Calculated results with some random noise added

formula  space group  case  theory  remark  result
hexagonal La2O3  P-3m1  vacancy of O next to a vacancy of O  approximate HSE06  -  Eb for (Va_{O}–Va_{O})⁰ formed from Va_{O}⁰ + Va_{O}⁰ (isolated defects minus complex) -0.17 eV
diamond cubic Si  Fd-3m  Ge on Si's site next to a vacancy of Si  approximate HSE06  -  Eb for (Ge_{Si}–Va_{Si})⁺¹ formed from Ge_{Si}⁰ + Va_{Si}⁺¹ (isolated defects minus complex) 0.25 eV
zircon (ZrSiO4)  -  N dopant on an O site adjacent to a N dopant on an O site  approximate HSE06  N_O–N_O(+4) may not be converged; the host may rearrange around N_O–N_O(+3); the host may rearrange around N_O–N_O(+4)  (+4/+3) charge transition level below the CBM 5.36 eV
θ-alumina  -  interstitial Fe diffusion, charge state +1, unpaired electrons: 3  approximate HSE06  -  migration energy along [0 1 0] 0.33 eV
monoclinic zirconia  P2_1/c  Nb dopant on a Zr site adjacent to a Ge dopant on a Zr site  approximate HSE06  -  Eb for (Ge_{Zr}–Nb_{Zr})⁻³ formed from Ge_{Zr}⁻² + Nb_{Zr}⁻¹ (isolated defects minus complex) -0.01 eV
hafnium silicate  I4_1/amd  H at an interstitial site adjacent to an Y dopant on a Hf site  approximate HSE06  -  Eb for Fermi level in the middle of the gap (isolated defects minus complex) 0.57 eV
wurtzite beryllium oxide  -  vacancy-assisted diffusion of substitutional Sc on Be sites, charge state -1  approximate r2SCAN  -  migration barrier within the (0 0 1) plane 2.12 eV
gallium nitride  -  C dopant on a Ga site adjacent to a C dopant on a Ga site  approximate HSE06  -  Eb for neutral pair from neutral constituents (isolated defects minus complex) 2.04 eV
4H-SiC  P63mc  F on C's site next to Si on C's site  approximate HSE06  -  (+3/+1) charge transition level above the VBM 0.74 eV
aluminum nitride  -  H at an interstitial site adjacent to a C dopant on a N site  approximate HSE06  -  (0/−2) charge transition level above the VBM 4.74 eV
beta-silicon nitride  P6_3/m  Mg dopant on a Si site adjacent to a Mg dopant on a Si site  approximate HSE06  the host may rearrange around Mg_Si–Mg_Si(0)  Eb for (Mg_{Si}–Mg_{Si})⁰ formed from Mg_{Si}⁰ + Mg_{Si}⁰ (isolated defects minus complex) 1.98 eV
HfZrO4  Pc  C on O's site next to F on O's site, an ordered alloy  approximate HSE06  the host may rearrange around C_O–F_O(+7); C_O–F_O(+7) may not be converged; the host may rearrange around C_O–F_O(+5)  (+7/+5) charge transition level above the VBM 2.04 eV
YOF  R-3m  Zr migration by the interstitial mechanism, rhombohedral, charge +4  approximate HSE06  In r2SCAN the search met a form with two or more host atoms on other elements' sites, 3.4 eV under the path's top; The lowest form's or the saddle's largest moves, in the smaller cell and then in HSE06, add up to over 0.8 Å, so HSE06's value is less sure  migration barrier within the (0 0 1) plane 3.76 eV
rutile tin dioxide  P4_2/mnm  vacant Sn site adjacent to a Ta dopant on a Sn site  approximate HSE06  Ta_Sn–v_Sn can rearrange into a lower defect  (−2/−3) charge transition level above the VBM 2.19 eV
2H-molybdenum disulfide  -  F dopant on a S site adjacent to a C dopant on a S site  approximate HSE06  -  Eb for (C_{S}–F_{S})⁻¹ formed from C_{S}⁻¹ + F_{S}⁰ (isolated defects minus complex) 1.14 eV
TiO2  I41/amd  Br migration by the interstitial mechanism, anatase, charge -1  approximate r2SCAN  -  migration barrier within the (0 0 1) plane 1.16 eV